| Compound | Space group | Method | Shear modulus [GPa] |
|---|---|---|---|
| CdMnRuO6 | P312 | ML-r²SCAN+U | 50 |
| orthorhombic scandium oxyorthosilicate | Cmcm | ML-r²SCAN+U+rVV10 | 74 |